Surrogate-model predictions

We ran estimated HSE06 on Pd in interstitial configuration carrying total charge +3 in tetragonal ZrO2 and found that its migration barrier is 2.33 eV.

We ran surrogate HSE06 on the Al_Si-Na_i pair in β-Si3N4 and found that its charge-neutral pair binding energy is 5.38 eV.